# Neural-network predictions for materials that may not exist (not calculations)

ML-HSEsol predicts that BeCdSn2As4 [P2/c] (remark: without LO-TO splitting) has a highest-frequency Γ mode without LO–TO splitting of 519 cm^-1. ML-r2SCAN with HSE06 band edges gives a C_O center in HfP₂O₆ [P2₁, #4] (in the growth limit that most favours this defect) (remark: further charges may be stable) a formation energy for E_F in the middle of the band gap of 3.9 eV. ML-r2SCAN predicts that a (102)-oriented intermetallic Cr₂MnPt₉ surface [P4/mmm, #123] has a r2SCAN E_ad(OH) of -0.6 eV. ML-r2SCAN predicts that a (010)-oriented intermetallic HfIn₂ surface [Cmmm, #65] has a specific surface energy of 1.0 J/m². ML-r2SCAN, quasi-harmonic to first order gives Ta6Ni20P13 [P-6] a r2SCAN-calculated average linear thermal expansivity at T = 300 K of 10 ppm/°C. ML-r2SCAN predicts that a (100)-oriented surface of tantalum oxide Ta₂O₅ [C2/c, #15] (from the bulk band edges) has a VBM depth below vacuum of 8.2 eV. ML-r2SCAN gives LiGaGeO₄ [R3, #146] (300 K) a κ_L (isotopically pure) of 9 W/mK. ML-r2SCAN gives Ir2PAs [I-42d] a predicted energy band gap of 0.0 eV. ML-r2SCAN gives the Tl–Ti exchange defect in thallium copper titanium sulfide TlCu₃Ti₂S₅ [Cmcm, #63] (charge: 0) a swap energy ΔE_swap for two nearby atoms of 2.5 eV. ML-r2SCAN predicts that a (111)-oriented surface of zirconium silicide Zr₂Si [Fddd, #70] has a specific surface energy of 2.1 J/m². ML-r2SCAN gives glassy TaPScOx (Ta:P:Sc = 60:29:11) (remark: a learned potential made the glass) an ε_s of 13. ML-r2SCAN+rVV10 with HSE06 band edges predicts that orthorhombic Cs₂P₃(001) contacted by TaN(112̄0) [P6̄m2] (remark: this method failed a lab check) has an electron injection barrier of 1.4 eV. ML-r2SCAN+rVV10 gives a (101̄0)-oriented surface of titanium niobium telluride TiNb₄Te₈ [P6₃/mmc, #194] a specific surface energy of 0.8 J/m². ML-HSE06 predicts that MgInIrO4 [P4122] has an electronic part of the relative permittivity (ε_el) of 4.4. ML-r2SCAN predicts that a V_Au⁰ center in barium strontium gold germanide BaSrAuGe₃ [Fmmm, #69] (at the Au-rich extreme) has a formation energy of 1.6 eV. ML-r2SCAN+rVV10 with HSE06 band edges gives a Mo_Tc center in manganese technetium oxide MnTc₂O₈ [C2/m, #12] (remark: further charges may be stable) a trap level E_t − E_v (1+/0) of 0.6 eV. ML-HSE06 gives La4IrIn [F-43m] a predicted energy band gap of 0.0 eV. ML-r2SCAN predicts that glassy TaAlSiOx (Ta:Al:Si = 67:23:10) (remark: a learned potential made the glass) has an ε_s of 13. ML-HSE06 predicts that amorphous Al39Y32As18Sc11 oxide (remark: a learned potential made the glass) has a predicted bandgap energy with band tails included of 5.1 eV. ML-r2SCAN+rVV10 with HSE06 band edges predicts that Pnnm OsP2(010) on I-42d MgGeP2(110) has a VBM of OsP₂ relative to MgGeP₂ of -0.1 eV. ML-r2SCAN, quasi-harmonic to first order predicts that the manganese tin oxide MnSnO₄ [Pmn2₁, #31] has a r2SCAN-calculated average linear thermal expansivity at T = 300 K of 4 ppm/°C. ML-r2SCAN+rVV10 with HSE06 band edges gives the SiO₂(100) [I4̄2d]/orthorhombic YAlO₃(001) heterointerface a VBM of SiO₂ relative to YAlO₃ of -1.5 eV. ML-r2SCAN predicts that the (0001) surface of CaHfN2 [R-3m] has a VBM depth below vacuum of 2.1 eV. ML-r2SCAN+U gives the vanadium–hafnium anti-site defect pair in hafnium vanadium oxide HfVO₄ [I4₁md, #109] (charge: 0) a swap energy ΔE_swap for two nearby atoms of 0.2 eV.